{"compound": "NiZrN2", "space_group": "R-3m", "system": "neutral N vacancy, N-rich", "method": "ML-r2SCAN", "formation energy E_f [eV]": 1.96}
{"compound": "Y₅Sn₃", "space_group": "P6₃/mcm, No. 193", "system": "neutral Y vacancy (V_Y), at the Y-rich extreme", "method": "ML-r2SCAN", "formation energy E_f [eV]": 2.15}